Machine-learning estimates for materials that may not exist.

Calculations on the interface between Ga(010) and Ni2Si(210) with ML-r²SCAN+rVV10 (remark: this method failed a lab check) yield an equilibrium contact angle of 18 °.